In the case of Y5Al9O2 (P4/nmm), the room-temperature ML-estimated out-of-plane lattice constant is 12.07 Å.
In the case of VAuSe2 (P63/mmc), the room-temperature ML-estimated out-of-plane lattice constant is 14.53 Å.
In the case of RbDyTe4 (P4/nbm), the room-temperature ML-estimated out-of-plane lattice constant is 7.51 Å.